Surrogate-model predictions

surrogate hybrid DFT (HSE06) run on 4H-carborundum, Si monovacancy paired with Se substituting for Si (remark: shallow levels aren't counted) finished: double acceptor level (−1/−2) above Ev = 2.37 eV
ML-hybrid DFT (HSE06) run on zinc-blende GaP (F-43m), Br on P's site next to Ta on Ga's site (remark: shallow levels aren't counted) finished: acceptor level (0/−1) above Ev = 2.16 eV
ML-predicted hybrid DFT (HSE06) run on zinc monoxide, Cu substituting for Zn paired with C substituting for O (remark: shallow levels aren't counted) finished: donor level (+1/0) above Ev = 1.19 eV
estimated hybrid DFT (HSE06) run on C (Fd-3m), Ag on C's site next to interstitial Ni (remark: shallow levels aren't counted) finished: donor level (+1/0) above Ev = 0.99 eV
estimated hybrid DFT (HSE06) run on HfZrO4 (Pc), La on Hf's site next to interstitial Li, an ordered alloy (remark: shallow levels aren't counted) finished: donor level (+1/0) above Ev = 0.62 eV
ML-predicted hybrid DFT (HSE06) run on alpha-aluminum(III) oxide (R-3c), Cu interstitial defect paired with Sc substituting for Al (remark: shallow levels aren't counted) finished: double donor level (+2/+1) above Ev = 2.71 eV
ML-predicted hybrid DFT (HSE06) run on α-quartz silicon(IV) oxide (P3_221), C interstitial defect paired with F substituting for O (remark: shallow levels aren't counted) finished: donor level (+1/0) above Ev = 3.63 eV
ML-estimated hybrid DFT (HSE06) run on hafnium(IV) silicate (I4_1/amd), W substituting for Hf paired with Mg substituting for Si (remark: shallow levels aren't counted) finished: donor level (+1/0) above Ev = 0.79 eV
surrogate hybrid DFT (HSE06) run on tetragonal strontium titanium trioxide, S substituting for O paired with Fe substituting for Sr (remark: shallow levels aren't counted) finished: transition level (+4/+3) above Ev = 1.37 eV
ML-hybrid DFT (HSE06) run on ZnTe (F-43m), S on Te's site next to interstitial Ni (remark: shallow levels aren't counted) finished: donor level (+1/0) above Ev = 0.47 eV
ML-estimated hybrid DFT (HSE06) run on bixbyite In2O3 (Ia-3), Mo on In's site next to interstitial Co (remark: shallow levels aren't counted) finished: triple donor level (+3/+2) above Ev = 1.81 eV
surrogate hybrid DFT (HSE06) run on monoclinic hafnium(IV) oxide (P2_1/c), S substituting for O paired with B substituting for Hf (remark: shallow levels aren't counted) finished: transition level (+1/−1) above Ev = 2.49 eV